formula	symmetry	theory	electron effective mass [electron masses]
C14H15ClO5	Cmcm	ML-r2SCAN+rVV10	6.9
C16H15N3O3S	P-1	ML-r2SCAN+rVV10	8.0
ZnScKCl6	P-31c	ML-r2SCAN+rVV10	10.8
LaKGeO4	P4/nmm	ML-r2SCAN meta-GGA	0.53
BaSiWO6	P312	ML-r2SCAN meta-GGA	1.16
KAsBr4	C2/c	ML-r2SCAN+rVV10	1.67
Sr5SbS6	C2/m	ML-r2SCAN+rVV10	3.7
RuCoBa2O6	C2/m	ML-r2SCAN+U	8.8
Hf6Sc13RbS32	P2/m	ML-r2SCAN meta-GGA	1.14
CePtBi	F-43m	ML-r2SCAN+rVV10	0.179
ZrSc3Ag3S8	R-3m	ML-r2SCAN meta-GGA	1.01
NaSm(SO4)2	P21/m	ML-r2SCAN meta-GGA	3.1
Ag3RhHfO5	P31m	ML-r2SCAN meta-GGA	0.62
LiZnGaAsP	Pmm2	ML-r2SCAN, without spin-orbit coupling	0.178
ScYCa4Si3O9	C2	ML-r2SCAN meta-GGA	0.76
Sn2OsNiNb2	I-42d	ML-r2SCAN meta-GGA	0.51
Al2HgSiAs4	I2_12_12_1	ML-r2SCAN+rVV10	0.166
SrNaRb3Cl6	Pc	ML-r2SCAN+rVV10	0.45
BeAs2O6	C2/c	ML-r2SCAN+rVV10, without spin-orbit coupling, over all directions	0.55
C12H12NaO12Y	P1	ML-r2SCAN+rVV10	5.3
V3MoO10	P-1	ML-r2SCAN+U	2.8
CuLaCaSeS2	Cmcm	ML-r2SCAN meta-GGA	0.90
GdRbSeS	R3m	ML-r2SCAN+rVV10	0.62
CaSeF6	Fm-3m	ML-r2SCAN meta-GGA	1.70
H22C25N8O8	Cmcm	ML-r2SCAN+U	8.5
Sc2TeS2	R3m	ML-r2SCAN+rVV10	0.86
Sc2Ag3AlTe6	C2/m	ML-r2SCAN+rVV10	0.61
Te28H24MgN6O8	P-1	ML-r2SCAN+rVV10	0.94
K2IF	R-3m	ML-r2SCAN+rVV10	0.40
NpBa2Rb3Se6	C2/m	ML-r2SCAN+rVV10	5.0
Cs2Na4Co2O5	P42/mnm	ML-r2SCAN+rVV10	0.74
C4H6AgN3	Pna21	ML-r2SCAN+rVV10	2.03